ML estimates for known or invented materials (not calculations):

Formula, Symmetry, System, Method, Remark, Result
intermetallic CaLa3Ga4, Pm-3m, -, ML-DFT (r2SCAN), -, enthalpy of formation -0.58 eV/atom
ScPt on AlAs(001), -, -, ML-r2SCAN with HSE06 band edges, this method failed a lab check, n-type barrier height 0.63 eV
Cu2Y2O5 (copper yttrium oxide), Pna21, "Cu and Y on each other's sites, charge: 0", ML-DFT (r2SCAN), -, swap energy ΔE_swap for two nearby atoms 2.11 eV
ordered ZnTe0.25S0.75, P-43m, "Zn_i diffusion, ion charge: 2, path: the easiest", ML-r2SCAN on a learned potential's paths, -, migration barrier Em 0.46 eV
Na7Ta8O24, R3, "neutral O vacancy, O-rich", ML-DFT (r2SCAN), -, formation energy E_f -0.09 eV
Bi14MoO24, P1, -, ML-hybrid DFT (HSE06), -, estimated band gap Eg 3.60 eV
Ru4GeFe3, R3, "neutral vacant Fe site (Vac_Fe), Fe-rich conditions", ML-DFT (r2SCAN), -, formation energy E_f 1.45 eV
TaGe2/O-terminated diamond (110) contact, -, -, ML-DFT (r2SCAN), -, interfacial energy γ -0.95 J/m2
Y4TlSi3Mo3Se4, I4/mmm, -, ML-DFT-PBEsol, -, modulus of elasticity in shear 44.9 GPa
YTaO4 (010)–Pt (001) interface, -, -, ML-r2SCAN+rVV10, this method failed a lab check, W_sep 0.85 J/m2
rubidium metaarsenite (RbAsO2), Pbcm, -, ML-G0W0 with spin-orbit coupling, -, estimated band gap Eg 6.40 eV
intermetallic Sr2ZnAl5, Cmcm, -, ML-DFT (r2SCAN), -, enthalpy of formation -0.25 eV/atom